README: all listed values are machine-learned estimates of what the stated method would give and should not be cited as calculations or measurements. Some random noise has been added.

Method: ML-r2SCAN; property: minimum segregation energy (interface minus semiconductor interior, at the most favourable site); structure: Ge on a host lattice site at the Si(111) face beneath a layer of Sc2Pt (remark: an idealized interface); value: about -0.3 eV.
In the ML-r2SCAN description of the Fe interstitial at an interface site in the Cu (fcc)/Si(111) stack (remark: an idealized interface), the solute segregation energy (energy with the dopant at its preferred interface site less that with it in the semiconductor) is -1.9 eV.
The entry for the Cr_i defect at the interface of Si(110) with an overlayer of Cr3Si (remark: an idealized interface) records the ML-r2SCAN segregation energy (negative when the best interface site is more stable than a site inside the semiconductor) as about -2.59 eV.
Applied to one Li atom in an interstitial position sitting between the Mo (bcc) film and the Si(001) surface (remark: an idealized interface), ML-r2SCAN gives the segregation energy (final minus initial energy as the dopant leaves the semiconductor interior for the best interface site) as -0.6 eV.
For the Os/Ge(111) heterointerface hosting the Ta_i defect (remark: an idealized interface), the ML-r2SCAN segregation energy (negative when the best interface site is more stable than a site inside the semiconductor) is -2.9 eV.
ML-r2SCAN predicts the interface segregation energy (referenced to the dopant inside the semiconductor, negative if the best interface site attracts it) for P occupying one Si site in the interfacial region of amorphous La0.8Si0.2O1.6/Si(001) (remark: an idealized interface; a learned potential made the glass) to be -1.3 eV.
The bulk-to-interface transfer energy (dopant energy at the best interface site minus that in the semiconductor) for substitutional In on the Si site at the interface between LaSi2 and SiGe(001) (remark: an idealized interface), according to ML-r2SCAN, is -1.25 eV.
Going by ML-r2SCAN, the segregation energy (best interface site versus semiconductor bulk, negative values favour pile-up) for the Zn-on-Si substitution at the interface between Sc2Pt and Si(110) (remark: an idealized interface) should be -2.1 eV.
In ML-r2SCAN, the interface segregation energy (referenced to the dopant inside the semiconductor, negative if the best interface site attracts it) associated with an interstitial Na atom at the Er3Si5/Ge(001) interface (remark: an idealized interface) is -0.62 eV.
For reference, the ML-r2SCAN segregation energy per dopant atom for an extra Cl atom between lattice sites at the interface of Si(110) with an overlayer of Ti (remark: an idealized interface) is about -4.41 eV.
For a system consisting of the Hf3Si2 (U3Si2 type)/Si(001) interface with a single Cl interstitial (remark: an idealized interface), the ML-r2SCAN interfacial segregation energy is -3.47 eV.
With ML-r2SCAN, the segregation energy for the Ta5B6/Si(110) interface with the P_Si substitutional defect (remark: an idealized interface) is about -1.2 eV.
Going by ML-r2SCAN, the segregation energy (dopant energy at the best interface site minus that inside the semiconductor) for the H_i defect at the buried interface of ZrSi2 (C49)-covered Ge(110) (remark: an idealized interface) should be -1.3 eV.
We consider Y2In (relaxed from COD 1539401) on Si(111) with one C atom in an interstitial position at the interface (remark: an idealized interface), for which the ML-r2SCAN interface segregation energy (referenced to the dopant inside the semiconductor, negative if the best interface site attracts it) is -3.8 eV.
ML-r2SCAN | the Te_Si substitutional defect at the NiGe/Si(110) interface (remark: an idealized interface) | segregation energy per atom (most stable interface position minus a position inside the semiconductor) | about -2.17 eV
The ML-r2SCAN number for the segregation energy (negative when the best interface site is more stable than a site inside the semiconductor) of an interface between ZrSi (FeB type) and Si(110) containing Se on a host lattice site (remark: an idealized interface) is -2.1 eV.
The ML-r2SCAN result for the segregation energy (minimum dopant energy over interface sites minus its energy within the semiconductor) of the amorphous Y0.8Sr0.2O1.4/Si(001) heterointerface hosting the Nb interstitial (remark: an idealized interface; a learned potential made the glass) is 0.0 eV.
ML-r2SCAN predicts the segregation energy per atom (most stable interface position minus a position inside the semiconductor) for one Zr atom in an interstitial position at the junction of Ta2AlC and Si(111) (remark: an idealized interface) to be -1.9 eV.
